{"compound": "WP2(010)/ZnGa2O4(100) stack", "method": "ML-r2SCAN+rVV10", "remark": "this method failed a lab check", "ideal work of separation (W_sep) [J m-2]": 1.8}
{"compound": "SrRuO3(100)/GaP(110) stack", "method": "ML-r2SCAN+rVV10", "remark": "this method failed a lab check", "ideal work of separation (W_sep) [J m-2]": 1.7}
{"compound": "NbGa3(112)/BaSnF6(01-12) stack, lattice match 4", "method": "ML-r2SCAN+rVV10", "remark": "this method failed a lab check", "ideal work of separation (W_sep) [J m-2]": 0.6}
{"compound": "I4/mmm Pt2Si(101) on Pa-3 PtP2(100)", "method": "ML-r2SCAN+rVV10", "remark": "this method failed a lab check", "ideal work of separation (W_sep) [J m-2]": 2.4}